Estimates for ideal, clean interfaces

BiOCl(001)/TlBr(110) interface | ML-predicted r²SCAN+rVV10 | separation work: 0.28 J/m^2